Estimated by a model fitted to DFT

We ran ML-estimated HSE06 on substitutional As on the O sublattice next to Ca on the In site in bixbyite In2O3 (remark: shallow levels aren't counted) and found that its transition level above valence band (+4/+2) is 1.58 eV. We ran estimated HSE06 on an oxygen atom at an interstitial site beside lanthanum at a hafnium site in monoclinic HfO2 (remark: shallow levels aren't counted) and found that its thermodynamic +1/0 level above the valence band is 1.22 eV. We ran estimated HSE06 on one Cl atom in place of a host O atom and Ge occupying one Al site on neighbouring sites in α-Al2O3 (remark: shallow levels aren't counted) and found that its ε(+2/0) above the valence band maximum is 4.91 eV. When one Zn atom in place of a host Si atom paired with F at an interstitial site at nearest-neighbour distance in alpha-quartz SiO2 is calculated with ML-estimated HSE06 (remark: shallow levels aren't counted), the -1/-2 level relative to the VBM is 3.67 eV. When the Cd_Ga-Li_i complex in monoclinic Ga2O3 is calculated with ML-HSE06 (remark: shallow levels aren't counted), the E(+1/0) − E_VBM is 0.54 eV. When the Fe interstitial with the Cl-on-O substitution as its nearest neighbour in monoclinic ZrO2 (space group P21/c) is calculated with estimated HSE06 (remark: shallow levels aren't counted), the transition level above valence band (+5/+4) is 0.11 eV. We ran surrogate HSE06 on the Hf_Ga-P_Ga complex in wurtzite GaN (remark: shallow levels aren't counted) and found that its transition level above valence band (+3/+1) is 2.33 eV. We ran surrogate HSE06 on substitutional Y on the Zr site in the first coordination shell of the Na_Hf substitutional defect in HfZrO4 (space group Pc) (an ordered alloy) (remark: shallow levels aren't counted) and found that its +2/+1 level relative to the VBM is 0.42 eV.